Machine-learning estimates, not calculations

Within estimated r2SCAN+rVV10, Fm-3m YB12(111) on Pm-3m TmTl(110) is found to have a work of separation W_sep of 3.21 J m-2. I41/amd YPO4(100) on I41/a SrAu2O4(112) was studied in estimated r2SCAN+rVV10, where its work of separation W_sep equals 0.59 J m-2. Within estimated r2SCAN+rVV10, Ir2Si(100) covered by NbIr(110) is found to have a work of separation W_sep of 5.7 J m-2. YTaO4(11-1) covered by Pd2Si(10-10) was studied in estimated r2SCAN+rVV10 (remark: this method failed a lab check: work of separation), where its work of separation W_sep equals 1.09 J m-2. Within estimated r2SCAN+rVV10, Fd-3m YRh2(110) on Fd-3m LiGa(110) is found to have a work of separation W_sep of 2.75 J m-2. MoP(10-11) covered by SrPd5(11-21) was studied in estimated r2SCAN+rVV10, where its work of separation W_sep equals 3.14 J m-2. Within estimated r2SCAN+rVV10, P6/mmm BaAg5(10-10) on Fm-3m Ni(111) is found to have a work of separation W_sep of 2.33 J m-2. Within estimated r2SCAN+rVV10, F-43m YNiSb(110) on Fm-3m KH(110) is found to have a work of separation W_sep of 0.84 J m-2. Within estimated r2SCAN+rVV10, SnO2(100) covered by RuB2(100) (remark: this method failed a lab check: work of separation) is found to have a work of separation W_sep of 2.51 J m-2. Within estimated r2SCAN+rVV10, CaAg(111) covered by WC(10-10) is found to have a work of separation W_sep of 2.53 J m-2. TlInTe2(110) covered by Ni2Si(101) was studied in estimated r2SCAN+rVV10 (remark: this method failed a lab check: work of separation), where its work of separation W_sep equals 1.49 J m-2. TlInS2(0001) covered by Cr3C2(001) was studied in estimated r2SCAN+rVV10 (remark: this method failed a lab check: work of separation), where its work of separation W_sep equals 0.94 J m-2. Pt(100) covered by PdCu3(110) was studied in estimated r2SCAN+rVV10, where its work of separation W_sep equals 3.98 J m-2. CuGaS2(101) covered by Hf(0001) was studied in estimated r2SCAN+rVV10 (remark: this method failed a lab check: work of separation), where its work of separation W_sep equals 2.66 J m-2. Au(111) covered by NbGa3(101) was studied in estimated r2SCAN+rVV10, where its work of separation W_sep equals 2.72 J m-2. Al(001) deposited on NiGe(111) (MnP type) was studied in estimated r2SCAN+rVV10 (remark: this method has passed no lab check, and failed one on pairs that react), where its work of separation W_sep equals 2.14 J m-2. Within estimated r2SCAN+rVV10, Fddd TiSi2(111) on P63/mmc MoS2(0001) (remark: this method failed a lab check: work of separation) is found to have a work of separation W_sep of 0.38 J m-2. TmIn3(100) covered by TaSe3(10-1) was studied in estimated r2SCAN+rVV10, where its work of separation W_sep equals 1.17 J m-2. Co2Si(001) covered by Ta3Al2C(100) was studied in estimated r2SCAN+rVV10, where its work of separation W_sep equals 4.21 J m-2. Within estimated r2SCAN+rVV10, Ru7B3(0001) covered by Pm(0001) is found to have a work of separation W_sep of 4.37 J m-2. Mo2C(010) covered by TmTl(111) was studied in estimated r2SCAN+rVV10, where its work of separation W_sep equals 3.3 J m-2. Within estimated r2SCAN+rVV10, P-3m1 Hf2N2S(01-11) on R-3m NaN3(01-12) is found to have a work of separation W_sep of 0.7 J m-2. Within estimated r2SCAN+rVV10, NbAu2(10-11) covered by NbRh3(110) is found to have a work of separation W_sep of 3.98 J m-2. F-43m BeTe(111)B on P-3m1 CaMg2Bi2(0001) was studied in estimated r2SCAN+rVV10, where its work of separation W_sep equals 0.86 J m-2. Within estimated r2SCAN+rVV10, La(001) deposited on TiAl-ended Ti3AlC(001) (antiperovskite type) (remark: this method has passed no lab check, and failed one on pairs that react) is found to have a work of separation W_sep of 1.99 J m-2. I4/mmm Pa(110) on P42/mnm NiF2(101) was studied in estimated r2SCAN+rVV10 (remark: this method failed a lab check: work of separation), where its work of separation W_sep equals 1.71 J m-2. Fm-3m LaH2(111) on Pnnm RuAs2(010) was studied in estimated r2SCAN+rVV10 (remark: this method failed a lab check: work of separation), where its work of separation W_sep equals 1.93 J m-2. PdSb2(100) covered by LaZn5(0001) was studied in estimated r2SCAN+rVV10, where its work of separation W_sep equals 1.76 J m-2. Within estimated r2SCAN+rVV10, HfRu(110) covered by DyH2(110) is found to have a work of separation W_sep of 2.24 J m-2. Rh2S3(001) covered by NaBr(110) was studied in estimated r2SCAN+rVV10, where its work of separation W_sep equals 0.55 J m-2. Within estimated r2SCAN+rVV10, Ni2In3(0001) covered by MgAu(111) is found to have a work of separation W_sep of 2.56 J m-2. Co2B(110) covered by CuAl2(110) was studied in estimated r2SCAN+rVV10, where its work of separation W_sep equals 4.16 J m-2.